At the ML-r2SCAN+rVV10 with HSE06 band edges level, the NiSi2(111)–ML HfSe2 interface (remark: this method failed a lab check) shows an electron barrier of 0.3 eV. According to ML-DFT (r2SCAN), a-Te0.69Ge0.17Sb0.14 (remark: a learned potential made the glass) has a static dielectric constant of 36.